1. Zr5Pb3 deposited on GaN (000-1): ML-r²SCAN with HSE06 band edges (remark: this method failed a lab check) E_c − E_F at the interface 0.60 eV
2. orthorhombic Sc5ZrRh6 in Cmmm: ML-r2SCAN K_0 153 GPa
3. cubic InTl7Sb8 in F-43m, neutral Sb vacancy defect (VSb), μ_Sb at the Sb-rich limit: ML-r²SCAN+rVV10 energy of formation 1.27 eV
4. Sr4SbAsO in I4mm, Dy on Sr's site: ML-r²SCAN+rVV10 with HSE06 band edges (remark: further charges may be stable; 4f levels left out) donor level (+/0) above E_v 1.74 eV